Estimated by a model fitted to DFT

{"compound": "hexagonal InN(0001)A on top of trigonal Hf₂N₂S(0001)", "method": "ML-r²SCAN+rVV10", "work of separation [J/m²]": 2.05}